{"compound": "ordered GeSe0.875S0.125 (001)", "space_group": "P-1, no. 2", "method": "an ML model of the study of adsorption in HSE06+D4 (starting from r2SCAN+rVV10's structures)", "E_ads of CO (HSE06+D4) [eV]": -0.22}
{"compound": "monoclinic MoO2(10-1)/tetragonal BaMoO4(112)", "method": "ML-r2SCAN+rVV10", "remark": "this method failed a lab check", "W_sep [J/m²]": 1.03}
{"compound": "ThRh2", "space_group": "P63/mmc, no. 194", "method": "ML-PBEsol with spin–orbit coupling", "electron-phonon resistivity at 300 K [μΩ-cm]": 60}
{"compound": "KBr", "space_group": "Pm-3m", "method": "ML-r2SCAN+rVV10", "bulk modulus B [GPa]": 20.9}
{"compound": "SrGeSi3O9", "space_group": "P-6c2, no. 188", "method": "ML-r2SCAN+rVV10", "electron effective mass [m0]": 0.52}
{"compound": "iron (Fe)", "space_group": "P63/mmc, no. 194", "system": "single arsenic impurity atom", "method": "ML-DFT (r2SCAN)", "E_sol relative to the pure solute element [eV]": -0.01}
{"compound": "CsNbMoO6", "space_group": "Pnma, no. 62", "method": "ML-DFT (r2SCAN)", "bulk modulus B [GPa]": 49.4}
{"compound": "amorphous Al72Mg16Ti12 oxynitride with 9% N", "method": "ML-r2SCAN+rVV10", "remark": "a learned potential made the glass", "ΔE_f [eV atom⁻¹]": -3.01}
{"compound": "film of Cu on BAs(001)", "method": "ML-DFT (r2SCAN)", "specific interface energy γ_i [J/m²]": 1.14}
{"compound": "β-Al1.25In0.5Ga0.25O3/β-Al0.5In0.25Ga1.25O3 interface on a (010) β-Al0.5Ga1.5O3 substrate", "method": "an ML model of a dielectric-dependent hybrid with spin–orbit coupling", "remark": "this method failed a lab check", "band offset CBM(β-Al0.5In0.25Ga1.25O3) − CBM(β-Al1.25In0.5Ga0.25O3) [eV]": -0.14}
{"compound": "amorphous Cu87Ge13 oxide", "method": "ML-r2SCAN with HSE06's shift", "remark": "a learned potential made the glass; this method failed a lab check", "predicted Tauc gap [eV]": 3.21}
{"compound": "Mg0.625Hg0.375Se/Al0.75Ga0.25As0.625Sb0.375 interface on a (001) In0.375Ga0.625As substrate", "method": "ML-HSE06 with spin–orbit coupling", "remark": "this method failed a lab check", "band offset VBM(Hg0.375Mg0.625Se) − VBM(Al0.75Ga0.25As0.625Sb0.375) [eV]": -1.06}
{"compound": "MgCrS2", "space_group": "C2/c, no. 15", "method": "ML-DFT (r2SCAN)", "remark": "without LO-TO splitting", "maximum zone-center phonon frequency (no LO-TO splitting) [1/cm]": 339}
{"compound": "chromium trioxide (CrO3)", "space_group": "Ama2, no. 40", "system": "P on the Cr site", "method": "ML-r2SCAN+rVV10 with HSE06 band edges", "remark": "further charges may be stable", "E(0/−) - E_VBM [eV]": 2.32}
{"compound": "Ca6GeSbP2 (110)", "space_group": "F-43m, no. 216", "method": "an ML model of the study of adsorption in HSE06 (starting from r2SCAN+rVV10's structures)", "CO adsorption energy (HSE06) [eV]": -0.99}
{"compound": "amorphous Si67Ta18Al15 oxynitride with 15% N", "method": "ML-hybrid DFT (HSE06)", "remark": "a learned potential made the glass", "predicted bandgap energy with band tails included [eV]": 3.91}